Rough figures, taken from calculations and perturbed at random

[approximate HSE06] TiO2 in I41/amd, B migration by the interstitial mechanism, anatase, charge +3: Em (3D) = 1.24 eV
[approximate HSE06] diamond-cubic C, vacancy-assisted diffusion of substitutional Te on C sites, charge state 0 (remark: r2SCAN's barrier changed by -0.51 eV from the smaller supercell to the larger, so it may not be converged in the cell's size): Em (3D) = 10.98 eV
[approximate r2SCAN] AlN, diffusion of interstitial Ni, charge state +2, unpaired electrons: 2: migration barrier within the (0 0 1) plane = 2.13 eV
[approximate r2SCAN] hcp Ti, vacancy-assisted diffusion of substitutional Re on Ti sites: migration barrier within the (0 0 1) plane = 1.24 eV
[approximate r2SCAN] Si in Fd-3m, Mo migration by the interstitial mechanism, diamond-cubic, charge 0 (remark: At the highest saddle the closed shell isn't the lowest electronic state; If the spin changes on the way, to 2 unpaired electrons, the barrier in r2SCAN could be as low as 2.26 eV; If the spin changes on the way, to 2 unpaired electrons, the barrier in HSE06 could be as low as 2.20 eV; If the spin changes on the way, to 4 unpaired electrons, the barrier in r2SCAN in the smaller cell could be as low as 2.32 eV): Em (3D) = 2.9 eV
[approximate r2SCAN] WC-type TaN, vacancy-assisted diffusion of substitutional Pd on Ta sites: migration barrier within the (0 0 1) plane = 2.64 eV
[approximate r2SCAN] AlAs, vacancy-assisted diffusion of substitutional Se on As sites, charge state +2 (remark: The guest and the vacancy have formal charges of one sign, so they may repel, and be kept together only by the definition): Em (3D) = 2.52 eV
[approximate HSE06] ZnSe, diffusion of interstitial H, charge state -1: Em (3D) = 1.17 eV
[approximate HSE06] β-Ga2O3, vacancy-assisted diffusion of substitutional N on O sites, charge state -1: migration energy barrier along the [0 1 0] direction = 4.08 eV
[approximate r2SCAN] MgO, vacancy-assisted diffusion of substitutional Be on Mg sites, charge state -2: Em (3D) = 2.09 eV
[approximate r2SCAN] YOF in R-3m, Zr migration by the vacancy mechanism, rhombohedral, on Y's site, paired with a vacancy of Y, charge -2 (remark: In r2SCAN the search met a form with two or more host atoms on other elements' sites, 3.0 eV under the path's top): migration barrier within the (0 0 1) plane = 3.35 eV
[approximate r2SCAN] corundum Al2O3, diffusion of interstitial Cu, charge state +2, unpaired electrons: 1: Em (3D) = 2.6 eV
[approximate r2SCAN] SnO2 in P42/mnm, Ti migration by the interstitial mechanism, rutile, charge +4 (remark: The lowest form's or the saddle's largest moves, in the smaller cell and then in HSE06, add up to over 0.8 Å, so HSE06's value is less sure): migration energy barrier along the [0 0 1] direction = 0.69 eV
[approximate r2SCAN] SiC in F-43m, Cr migration by the interstitial mechanism, 3C, charge +1, unpaired electrons: 5: Em (3D) = 2.77 eV
[approximate HSE06] ZrO2 in P21/c, C migration by the vacancy mechanism, monoclinic, on O's site, paired with a vacancy of O, charge 0: migration energy barrier along the [0 1 0] direction = 2.68 eV
[approximate r2SCAN] zircon-type HfSiO4, diffusion of interstitial Br, charge state -1 (remark: In r2SCAN a form with the displaced host atom further from the guest, or the host further rearranged, lies up to 1.1 eV below the lowest compact form): migration energy barrier along the [0 0 1] direction = 0.27 eV
[approximate r2SCAN] zinc-blende BN, diffusion of interstitial Be, charge state +2: Em (3D) = 1.98 eV
[approximate r2SCAN] fluorite-type CaF2, diffusion of interstitial He, charge state 0: Em (3D) = 1.42 eV
[approximate HSE06] β-Si3N4, diffusion of interstitial Fe, charge state +1, unpaired electrons: 3: migration energy barrier along the [0 0 1] direction = 1.1 eV
[approximate HSE06] wurtzite BeO, diffusion of interstitial Br, charge state -1: Em (3D) = 2.96 eV
[approximate r2SCAN] GeO2 in P3121, Ga migration by the interstitial mechanism, α-quartz, charge +3: migration energy barrier along the [0 0 1] direction = 0.49 eV
[approximate r2SCAN] ZnO, diffusion of interstitial Mn, charge state +2, unpaired electrons: 5: Em (3D) = 0.84 eV
[approximate r2SCAN] zinc-blende ZnS, diffusion of interstitial Mn, charge state +2, unpaired electrons: 5: Em (3D) = 1.08 eV
[approximate r2SCAN] NiSi in Pnma, Mo migration by the vacancy mechanism, orthorhombic, on Ni's site, paired with a vacancy of Ni: migration energy barrier along the [0 1 0] direction = 2.77 eV